Estimates for ideal, clean interfaces

[ML-predicted r2SCAN+rVV10] cubic YPt₃ (100) deposited on tetragonal GeO₂ (100) (remark: this method failed a lab check: work of separation): work of separation = 1.63 J/m²
[ML-predicted r2SCAN+rVV10] Pm-3m LaZn(110) on P63/mmc C(0001): work of separation = 0.87 J/m²
[ML-predicted r2SCAN+rVV10] face-centered cubic Al (100) deposited on hexagonal AuSn (101̄0): work of separation = 1.37 J/m²
[ML-predicted r2SCAN+rVV10] Fm-3m YB12(110) on Pm-3m HfIr3(110): work of separation = 5.27 J/m²